ML-r2SCAN with HSE06's shift predicts that Hf0.41Si0.36Al0.23O1.885 glass (remark: a learned potential made the glass; this method failed a lab check) has an estimated Tauc gap of 5.95 eV.
ML-r2SCAN with HSE06's shift predicts that amorphous Zr0.75Ta0.14Sr0.11Ox (remark: a learned potential made the glass; this method failed a lab check) has an estimated Tauc gap of 5.04 eV.
ML-r2SCAN with HSE06's shift gives amorphous Zr53Sr47 oxide (remark: a learned potential made the glass; this method failed a lab check) an estimated Tauc gap of 5.22 eV.
ML-r2SCAN with HSE06's shift gives Hf0.81Te0.19OxNy glass (N/(N+O) = 0.25) (remark: a learned potential made the glass; this method failed a lab check) an estimated Tauc gap of 3.39 eV.